ML estimates for real and hypothetical materials (not simulated directly).

orthorhombic copper cadmium aluminum sulfide CuCdAlS3 (space group C2221) (carriers: holes) was studied in ML-HSE06 with spin-orbit coupling where it matters, averaged at 300 K, over all directions, where its average effective mass of holes with the HSE06 hybrid functional equals 1.58 m0.